## Y7Nb8Al2RhO35 [P1]
ML-r2SCAN results
electron effective mass m*: 4.8 m_0

## Hf11Ti7Ge2O40 [P-1]
ML-r2SCAN results
electron effective mass m*: 8.0 m_0